Compound	Space group	System	Functional	E_form [eV]
WMoO4	Cmmm	neutral O vacancy, O-rich	ML-r2SCAN+U	5.62
Al8Ta9B12	P-3m1, no. 164	neutral missing Al atom, Al-rich	ML-DFT (r2SCAN)	0.21
B2SiO4F2	Pnma, no. 62	neutral missing B atom, B-rich	ML-DFT (r2SCAN)	11.11
Rh2CoHoSr3O9	R-3c, no. 167	neutral missing Co atom, Co-rich	ML-DFT (r2SCAN)	1.95
AuZn2La	Fm-3m, no. 225	neutral missing La atom, La-rich	ML-DFT (r2SCAN)	1.47
LaGa3Si4Ni8Pd	P1, no. 1	neutral missing Pd atom, Pd-rich	ML-DFT (r2SCAN)	1.55
Ge14H12InN5O8	Aea2, no. 41	neutral missing H atom, H-rich	ML-r2SCAN+rVV10	1.39
Dy2Fe12P7	P-6	neutral Fe vacancy, Fe-rich	ML-DFT (r2SCAN)	0.45
CdZn2S3	I-4m2, no. 119	neutral missing S atom, S-rich	ML-r2SCAN+rVV10	3.16
Zn12In	I4/mmm	neutral In vacancy, In-rich	ML-DFT (r2SCAN)	0.49
Li2Ga5Cu10SbO16	P-1	neutral O vacancy, O-rich	ML-DFT (r2SCAN)	3.69
C15H8ClN2O3Re	C2/m, no. 12	neutral missing Cl atom, Cl-rich	ML-r2SCAN+rVV10	2.93
Ga2Zn3Se6	R3, no. 146	neutral missing Se atom, Se-rich	ML-r2SCAN+rVV10	2.62
Bi3PbBa6CsTe3	P212121, no. 19	neutral missing Te atom, Te-rich	ML-r2SCAN+rVV10	4.38
Mg2CaSi3O9	P63/m	neutral O vacancy, O-rich	ML-DFT (r2SCAN)	6.04
Ga3Zr4SrBaN3	Immm, no. 71	neutral missing Ba atom, Ba-rich	ML-DFT (r2SCAN)	2.54
AgCu2P2	P-1, no. 2	neutral missing P atom, P-rich	ML-r2SCAN+rVV10	1.20
Ti3WP6O24	R3, no. 146	neutral missing O atom, O-rich	ML-r2SCAN+U	4.02
Sr2Rb2Au2OF2	I4/mmm	neutral Rb vacancy, Rb-rich	ML-DFT (r2SCAN)	2.23
GaLiNa2As2	Cmce, no. 64	neutral missing As atom, As-rich	ML-r2SCAN+rVV10	3.08
Ru4Zn3SrO12	Im-3, no. 204	neutral missing O atom, O-rich	ML-DFT (r2SCAN)	3.70
BeMgC	P4/nmm, no. 129	neutral missing C atom, C-rich	ML-DFT (r2SCAN)	2.76
W2SrBaO8	I-4, no. 82	neutral missing Ba atom, Ba-rich	ML-DFT (r2SCAN)	11.94
Re3ScN6	P6322, no. 182	neutral missing N atom, N-rich	ML-DFT (r2SCAN)	2.04
ZrGaCuSe3	Cmcm, no. 63	neutral missing Se atom, Se-rich	ML-r2SCAN+rVV10	2.79
C14H15IO4S	P-1, no. 2	neutral missing I atom, I-rich	ML-DFT (r2SCAN)	1.81
TiPbS4	I-43m	neutral S vacancy, S-rich	ML-DFT (r2SCAN)	0.20
SrUO3	Pnma	neutral Sr vacancy, Sr-rich	ML-DFT (r2SCAN)	3.60
MnMoO4	C2/m	neutral O vacancy, O-rich	ML-r2SCAN+U	4.43
Ag3CrSe4	P-43m	neutral Cr vacancy, Cr-rich	ML-r2SCAN+rVV10	3.13
CdBeSe2	Pna21	neutral Se vacancy, Se-rich	ML-DFT (r2SCAN)	3.19
Ag2GaInAl8S16	C2, no. 5	neutral missing S atom, S-rich	ML-DFT (r2SCAN)	2.29